crystal  method  remark  volumetric mass density [g/cm3]
amorphous Hf94Zr6 oxynitride with 50% N  ML-r2SCAN+rVV10  a learned potential made the glass  9.87
amorphous (Ta2O5)0.56(P2O5)0.44  ML-r2SCAN+rVV10  a learned potential made the glass  5.28
amorphous (La2O3)0.681(HfO2)0.319  ML-r2SCAN+rVV10  a learned potential made the glass  6.80
amorphous Si70P20Sr10 oxide  ML-r2SCAN+rVV10  a learned potential made the glass  2.51
amorphous Ge29As14Se57  ML-r2SCAN+rVV10  a learned potential made the glass  4.36
amorphous Ta49Si15Te36  ML-r2SCAN+rVV10  a learned potential made the glass  9.99
amorphous Ga11Ge41Te48  ML-r2SCAN+rVV10  a learned potential made the glass  5.44
amorphous Sr0.61Nb0.39O1.295N0.193  ML-r2SCAN+rVV10  a learned potential made the glass  4.58
Fe60Zr13Sb12P15 glass  ML-DFT-r2SCAN  a learned potential made the glass  7.11
Nb49Co9Al8P34 glass  ML-DFT-r2SCAN  a learned potential made the glass  6.79
amorphous (CaO)0.667(Nb2O5)0.333  ML-r2SCAN+rVV10  a learned potential made the glass  4.03
amorphous (ZrO2)0.408(SnO2)0.318(In2O3)0.14(Ga2O3)0.134  ML-r2SCAN+rVV10  a learned potential made the glass  6.00